Predictions of a model fitted to DFT.

[ML-r²SCAN+rVV10] Fm-3m HfN(100) on Fd-3m Si(110), fit 4 (remark: this method failed a lab check): work of separation = 2.27 J/m²
[ML-r²SCAN+rVV10] Pca21 ZrO2(100) on P4/nmm HfSiS(001) (remark: this method failed a lab check): work of separation = 0.70 J/m²
[ML-r²SCAN+rVV10] Fm-3m K2Se(110) on C2/c Bi2Se3O10(11-1) (remark: this method failed a lab check): work of separation = 0.67 J/m²
[ML-r²SCAN+rVV10] tetragonal Ni₃P(110) on a hexagonal WS₂(0001) substrate (remark: this method failed a lab check): work of separation = 0.76 J/m²
[ML-r²SCAN+rVV10] hexagonal BeO(101̄0) on a rhombohedral YOF(0001) substrate (remark: this method failed a lab check): work of separation = 0.74 J/m²
[ML-r²SCAN+rVV10] cubic Co₂MnSi(110) on an ε-ZnO₂H₂(101) substrate (remark: this method failed a lab check): work of separation = 1.24 J/m²
[ML-r²SCAN+rVV10] Fm-3m YSe(100) on P-3m1 La2O3(0001), fit 3 (remark: this method failed a lab check): work of separation = 0.93 J/m²
[ML-r²SCAN+rVV10] Im-3m Li(100) on C2/m TaTe2(20-1) (remark: this method failed a lab check): work of separation = 1.34 J/m²
[ML-r²SCAN+rVV10] cubic Ca(100) on a monoclinic V₂O₅(001) substrate (remark: this method failed a lab check): work of separation = 5.11 J/m²
[ML-r²SCAN+rVV10] tetragonal LaCuOS(001) on a NaMgP(001) (P4/nmm) substrate (remark: this method failed a lab check): work of separation = 1.11 J/m²
[ML-r²SCAN+rVV10] cubic Ir(110) on a wurtz-stannite Cu₂HgSiS₄(010) substrate (remark: this method failed a lab check): work of separation = 2.10 J/m²
[ML-r²SCAN+rVV10] cubic SnF₃(111) on an orthorhombic BaSiO₃(001) substrate (remark: this method failed a lab check): work of separation = 0.86 J/m²